Ca2OTe (P4/nmm, no. 129), at 300 K / ML-r2SCAN+rVV10 / monoisotopic lattice thermal conductivity: 5.7 W/m-K
cadmium indium telluride (I-4, no. 82) / ML-r2SCAN+rVV10 / average LTC at room temperature excluding isotope scattering, from r2SCAN Boltzmann transport calculations: 2.75 W/m-K
BaCu2V2O8 (I4_1/acd, no. 142), at 300 K / ML-r2SCAN+U / monoisotopic lattice thermal conductivity: 2.11 W/m-K
La2CuInS5 (Cmc2_1, no. 36), at 300 K / ML-r²SCAN / monoisotopic lattice thermal conductivity: 1.71 W/m-K
TlRbBeSiTe4 (I-4, no. 82) / ML-r²SCAN / average LTC at room temperature excluding isotope scattering, from r2SCAN Boltzmann transport calculations: 0.39 W/m-K
CsKHgF6 (P3m1, no. 156), at 300 K / ML-r2SCAN+U / monoisotopic lattice thermal conductivity: 0.65 W/m-K
Mg2MoO5 (P4/mmm, no. 123), at 300 K / ML-r²SCAN / monoisotopic lattice thermal conductivity: 5.3 W/m-K
Tm4ZrCu2Te2S7 (P-1, no. 2), at 300 K / ML-r2SCAN+rVV10 / monoisotopic lattice thermal conductivity: 2.60 W/m-K
TiFeAg3Bi3S9 (C2/c, no. 15), at 300 K / ML-r²SCAN / monoisotopic lattice thermal conductivity: 0.61 W/m-K
Rb2GeSe3 (P2_1/c, no. 14) / ML-r²SCAN / average LTC at room temperature excluding isotope scattering, from r2SCAN Boltzmann transport calculations: 0.36 W/m-K
Cd4SeS3 (R3m, no. 160), at 300 K / ML-r2SCAN+rVV10 / monoisotopic lattice thermal conductivity: 6.7 W/m-K
defect chalcopyrite HgAl2Te4 / ML-r2SCAN+rVV10 / average LTC at room temperature excluding isotope scattering, from r2SCAN Boltzmann transport calculations: 1.93 W/m-K